Estimates for ideal, clean interfaces

LaNi₂(100) [Fd3̄m]/Mo₃Te₄(101̄1) [R3̄] interface; estimated r2SCAN+rVV10; work of separation per unit area: 2.1 J m-2